Machine-learning estimates for materials that may not exist (not calculations):

The Tm_Zn defect in CoZnSi4Te6Se4 (P1, No. 1) (in the growth that favours it most) was studied in ML-r2SCAN with HSE06 band edges (remark: further charges may be stable), where its midgap formation energy equals 1.85 eV.